{"formula": "Dy2NiSn6", "sg": "Cmmm", "xc": "ML-DFT (r2SCAN)", "modulus of rigidity [GPa]": 45.6}
{"formula": "Al3MoO6", "sg": "Ia-3", "xc": "ML-r²SCAN+U", "modulus of rigidity [GPa]": 119}
{"formula": "Hf3Ta3Bi2", "sg": "R32", "xc": "ML-DFT (r2SCAN)", "modulus of rigidity [GPa]": 28.4}
{"formula": "Ca9Hf6Si10", "sg": "I4/mmm", "xc": "ML-DFT (r2SCAN)", "modulus of rigidity [GPa]": 39.9}
{"formula": "Si39BC39As", "sg": "Cm", "xc": "ML-DFT (r2SCAN)", "modulus of rigidity [GPa]": 204}
{"formula": "YInCo2Sb2", "sg": "P-4m2", "xc": "ML-DFT (r2SCAN)", "modulus of rigidity [GPa]": 50}
{"formula": "Ba2Pd6CuP", "sg": "R-3m", "xc": "ML-DFT (r2SCAN)", "modulus of rigidity [GPa]": 25.4}
{"formula": "Rb2Mo2O7", "sg": "Cc", "xc": "ML-r²SCAN+U", "modulus of rigidity [GPa]": 12.0}